compound	space group	theory	result
Sc3BN	Cm	ML-r²SCAN, from the Fermi surface	average Drude plasma frequency 1.96 eV
RuPd5Ir5Sc3Zr6	P-1	ML-r2SCAN	ħω_p 3.33 eV
IrLaGeSi2	I4mm	ML-r2SCAN	ħω_p 3.93 eV
GaPt2	Pnma	ML-r2SCAN	ħω_p 4.13 eV
Zn2BeBaSi2	P-3m1	ML-r2SCAN	ħω_p 3.03 eV
Er2CuCd	Fm-3m	ML-r2SCAN	ħω_p 4.76 eV
Pd6Zn2B	P42/mnm	ML-r2SCAN	ħω_p 4.43 eV
Pt4NiTm	C2	ML-r2SCAN	ħω_p 3.50 eV
CaSc2B3Te6	C2/m	ML-r²SCAN+rVV10	ħω_p 1.79 eV
MgZrCoPt	F-43m	ML-r2SCAN	ħω_p 3.66 eV
HfMnTe4	P2/m	ML-r²SCAN+rVV10	ħω_p 2.71 eV
Bi3Pt4Sb5	Pm	ML-r2SCAN	ħω_p 3.37 eV
Pd6Sc5Y	Cm	ML-r2SCAN	ħω_p 4.58 eV
AlRh6LaSb3	P-6m2	ML-r2SCAN	ħω_p 2.90 eV
Ni4HgP3	P4/mmm	ML-r2SCAN	ħω_p 4.95 eV
Mg3In2Sb6Pt3	Cmcm	ML-r²SCAN+rVV10	ħω_p 2.86 eV
Fe3GaAu12	P4/mmm	ML-r2SCAN	ħω_p 4.55 eV
AlCr	Cmcm	ML-r2SCAN	ħω_p 2.39 eV
Hf4ZrCa	P6/mmm	ML-r2SCAN	ħω_p 2.76 eV
W3SbSe5	Pm	ML-r2SCAN	unscreened plasma frequency ωp from the r²SCAN functional 1.89 eV
HfSiCO	R-3m	ML-r2SCAN	ħω_p 2.73 eV
InAu4Sb3	P-6m2	ML-r2SCAN	unscreened plasma frequency ωp from the r²SCAN functional 6.23 eV
Bi4Sc5Se	I4/mmm	ML-r2SCAN	unscreened plasma frequency ωp from the r²SCAN functional 2.59 eV
SnAgNiFeMg4	R3m	ML-r2SCAN	ħω_p 3.50 eV